ML-DFT (r2SCAN) predicts that the InAs (110)/Fe3Si interface has an interface energy per unit area of 2.02 J/m^2. ML-DFT (r2SCAN) predicts that the GaP (001)/Zr3Au interface has an interface energy per unit area of -0.77 J/m^2. ML-DFT (r2SCAN) gives the AlAs (110)/NiGe interface an interface energy per unit area of 1.22 J/m^2. ML-DFT (r2SCAN) gives CoSi2 on BP(001) an interface energy per unit area of 1.55 J/m^2. ML-DFT (r2SCAN) predicts that the InAs (110)/ZrGa2 interface has an interface energy per unit area of 0.74 J/m^2. ML-DFT (r2SCAN) gives the BeTe (001)/TiZn2 interface an interface energy per unit area of 0.70 J/m^2. ML-DFT (r2SCAN) gives HfNi2Si2 on AlP(110) an interface energy per unit area of 1.25 J/m^2. ML-DFT (r2SCAN) gives the c-BN (110)/ScIr2 interface an interface energy per unit area of 3.40 J/m^2. ML-DFT (r2SCAN) gives the Si (111)/VCoSi interface, with segregated Sn an interface energy per unit area of 1.41 J/m^2. ML-DFT (r2SCAN) predicts that the 4H-SiC (0001)/V2AlC interface has an interface energy per unit area of 0.49 J/m^2. ML-DFT (r2SCAN) gives the c-BN (110)/Nb3Ge interface an interface energy per unit area of 3.41 J/m^2. ML-DFT (r2SCAN) gives SrGe on AlGaN2(10-10) an interface energy per unit area of 1.19 J/m^2. ML-DFT (r2SCAN) gives the GaAs (001)/RuGa interface an interface energy per unit area of 0.91 J/m^2. ML-DFT (r2SCAN) predicts that the AlGaN2 (000-1)/Cu interface has an interface energy per unit area of 2.17 J/m^2. ML-DFT (r2SCAN) gives the diamond (001)/Ti2N interface an interface energy per unit area of 3.63 J/m^2. ML-DFT (r2SCAN) gives the Cd2SeTe (001)/ScCu2Ga interface an interface energy per unit area of -0.48 J/m^2. ML-DFT (r2SCAN) predicts that the In2AsP (110)/Gd3Si5 interface has an interface energy per unit area of -0.13 J/m^2. ML-DFT (r2SCAN) predicts that the GaN (000-1)/LaTe interface has an interface energy per unit area of 1.18 J/m^2. ML-DFT (r2SCAN) gives the 3C-SiC (110)/ScGa2 interface an interface energy per unit area of 1.94 J/m^2. ML-DFT (r2SCAN) predicts that the H-terminated diamond (111)/PdTe2 interface has an interface energy per unit area of -0.38 J/m^2. ML-DFT (r2SCAN) predicts that the N-terminated diamond (110)/Sc5Si3 interface has an interface energy per unit area of 4.40 J/m^2. ML-DFT (r2SCAN) predicts that the H-terminated diamond (111)/WSi2 interface has an interface energy per unit area of 1.35 J/m^2. ML-DFT (r2SCAN) gives Al on ZnO(0001) an interface energy per unit area of -5.81 J/m^2. ML-DFT (r2SCAN) predicts that the InP (110)/ZrAg interface has an interface energy per unit area of -1.05 J/m^2.